Surrogate-model predictions

| compound | symmetry | case | method | result |
|---|---|---|---|---|
| monoclinic HfO2 | P21/c | Nb on Hf's site next to interstitial Cu | ML-predicted DFT-HSE06 | E_b (> 0 is attractive) for Fermi level at the host's own trapped hole's level -0.8 eV |
| 2H-WSe2 | P63/mmc | Mg on W's site next to Si on W's site | ML-estimated DFT-HSE06 | E_b (> 0 is attractive) for Mg_W (q = -2) + Si_W (q = -1) ⇌ (Mg_W–Si_W) (q = -3) -0.25 eV |
| ZnSe | - | pair made of calcium substituting for zinc and hafnium substituting for zinc | surrogate DFT-HSE06 | E_b (> 0 is attractive) for Ca_Zn (q = 0) + Hf_Zn (q = +1) ⇌ (Ca_Zn–Hf_Zn) (q = +1) 0.11 eV |
| GaN | - | pair made of interstitial nitrogen and oxygen in an interstitial position | ML-predicted DFT-HSE06 | E_b (> 0 is attractive) for Fermi energy at the conduction band edge 0.29 eV |
| HfZrO₄ | Pc | pair made of silver substituting for zirconium and iron in an interstitial position, long-range-ordered alloy | ML-estimated DFT-HSE06 | E_b (> 0 is attractive) for Ag_Zr (q = -2) + Feᵢ (q = +3) ⇌ (Ag_Zr–Feᵢ) (q = +1) 2.36 eV |
| α-Al2O3 | R-3c | Li on Al's site next to Se on O's site | ML-DFT-HSE06 | E_b (> 0 is attractive) for Li_Al (q = -1) + Se_O (q = +1) ⇌ (Li_Al–Se_O) (q = 0) 2.81 eV |
| rutile TiO₂ | - | pair made of copper substituting for titanium and potassium in an interstitial position | ML-estimated DFT-HSE06 | E_b (> 0 is attractive) for neutral defects 3.33 eV |
| α-quartz SiO2 | P3221 | vacancy of Si next to interstitial K | ML-estimated DFT-HSE06 | E_b (> 0 is attractive) for Vac_Si (q = -1) + Kᵢ (q = +1) ⇌ (Vac_Si–Kᵢ) (q = 0) 3.41 eV |
| diamond-cubic Ge | Fd-3m | Te on Ge's site next to interstitial Cr | ML-estimated DFT-HSE06 | E_b (> 0 is attractive) for neutral defects 0.49 eV |
| bixbyite In2O3 | Ia-3 | B on In's site next to B on In's site | ML-estimated DFT-HSE06 | E_b (> 0 is attractive) for B_In (q = 0) + B_In (q = +1) ⇌ (B_In–B_In) (q = +1) 0.61 eV |
| rhombohedral LaAlO₃ | R-3c | pair made of selenium substituting for oxygen and a vacant oxygen site | surrogate DFT-HSE06 | E_b (> 0 is attractive) for neutral defects 0.47 eV |
| cubic Sc₂O₃ | - | pair made of a vacant oxygen site and cobalt in an interstitial position | surrogate DFT-HSE06 | E_b (> 0 is attractive) for Vac_O (q = 0) + Coᵢ (q = 0) ⇌ (Vac_O–Coᵢ) (q = 0) 1 eV |
| 2H-MoS₂ | - | pair made of chlorine substituting for sulfur and interstitial molybdenum | ML-DFT-HSE06 | E_b (> 0 is attractive) for Cl_S (q = 0) + Moᵢ (q = 0) ⇌ (Cl_S–Moᵢ) (q = 0) 0.66 eV |
| m-ZrO₂ | - | pair made of barium substituting for zirconium and carbon substituting for oxygen | ML-estimated DFT-HSE06 | E_b (> 0 is attractive) for Ba_Zr (q = -2) + C_O (q = -2) ⇌ (Ba_Zr–C_O) (q = -4) -1.47 eV |
| β-Ga₂O₃ | C2/m | pair made of tungsten substituting for gallium and interstitial gallium | ML-estimated DFT-HSE06 | E_b (> 0 is attractive) for Fermi energy at the conduction band edge 1.12 eV |
| Si | - | pair made of carbon in an interstitial position and cobalt in an interstitial position | estimated DFT-HSE06 | E_b (> 0 is attractive) for Cᵢ (q = -1) + Coᵢ (q = +1) ⇌ (Cᵢ–Coᵢ) (q = 0) 1.48 eV |
| zinc-blende SiGe | - | pair made of fluorine substituting for silicon and iron in an interstitial position, long-range-ordered alloy | ML-DFT-HSE06 | E_b (> 0 is attractive) for F_Si (q = +1) + Feᵢ (q = +1) ⇌ (F_Si–Feᵢ) (q = +2) 0.59 eV |
| sinoite (Si₂N₂O) | - | pair made of aluminum substituting for silicon and sulfur substituting for oxygen | surrogate DFT-HSE06 | E_b (> 0 is attractive) for neutral defects 1.32 eV |
| rutile SnO₂ | - | pair made of carbon substituting for oxygen and potassium in an interstitial position | ML-predicted DFT-HSE06 | E_b (> 0 is attractive) for C_O (q = +4) + Kᵢ (q = +1) ⇌ (C_O–Kᵢ) (q = +5) -1.13 eV |
| InGaZnO₄ | P2/m | pair made of barium substituting for indium and tungsten substituting for zinc, long-range-ordered alloy | ML-predicted DFT-HSE06 | E_b (> 0 is attractive) for Ba_In (q = -1) + W_Zn (q = +1) ⇌ (Ba_In–W_Zn) (q = 0) 0.31 eV |
| 4H-SiC | - | pair made of indium substituting for carbon and potassium in an interstitial position | estimated DFT-HSE06 | E_b (> 0 is attractive) for In_C (q = +1) + Kᵢ (q = +1) ⇌ (In_C–Kᵢ) (q = +2) 0.1 eV |
| rutile GeO₂ | P4₂/mnm | pair made of arsenic substituting for germanium and titanium substituting for germanium | ML-estimated DFT-HSE06 | E_b (> 0 is attractive) for As_Ge (q = -1) + Ti_Ge (q = 0) ⇌ (As_Ge–Ti_Ge) (q = -1) 0.19 eV |
| β-Si₃N₄ | P6₃/m | pair made of magnesium substituting for silicon and potassium in an interstitial position | ML-estimated DFT-HSE06 | E_b (> 0 is attractive) for Mg_Si (q = -1) + Kᵢ (q = +1) ⇌ (Mg_Si–Kᵢ) (q = 0) 1.09 eV |
| c-BN | - | pair made of fluorine substituting for nitrogen and magnesium substituting for boron | surrogate DFT-HSE06 | E_b (> 0 is attractive) for F_N (q = +2) + Mg_B (q = -1) ⇌ (F_N–Mg_B) (q = +1) 3.3 eV |
| zinc-blende GaSb | F-43m | Ge on Ga's site next to interstitial Ni | ML-DFT-HSE06 | E_b (> 0 is attractive) for neutral defects 0.01 eV |
| zinc-blende AlAs | F-43m | vacancy of Al next to interstitial F | ML-predicted DFT-HSE06 | E_b (> 0 is attractive) for Vac_Al (q = -2) + Fᵢ (q = -1) ⇌ (Vac_Al–Fᵢ) (q = -3) -0.11 eV |
| wurtzite BeO | P6₃mc | pair made of tungsten substituting for beryllium and cobalt in an interstitial position | ML-estimated DFT-HSE06 | E_b (> 0 is attractive) for Fermi energy at mid-gap 0.06 eV |
| GaAs | - | pair made of beryllium substituting for gallium and carbon substituting for gallium | ML-DFT-HSE06 | E_b (> 0 is attractive) for Fermi energy at mid-gap 0.25 eV |
| ZnO | - | pair made of potassium substituting for zinc and sulfur substituting for oxygen | surrogate DFT-HSE06 | E_b (> 0 is attractive) for Fermi energy at the valence band edge 2.93 eV |
| tetragonal SrTiO3 | I4/mcm | Cd on Ti's site next to Fe on Ti's site | ML-predicted DFT-HSE06 | E_b (> 0 is attractive) for Fermi energy at mid-gap -0.17 eV |